BaCuS3 (Pm-3m)
functional: ML-r2SCAN, from the Fermi surface
average unscreened plasma frequency: 4.18 eV

Mg4MnPt15 (P4/mmm)
functional: ML-r2SCAN meta-GGA
plasma energy ħω_p: 4.96 eV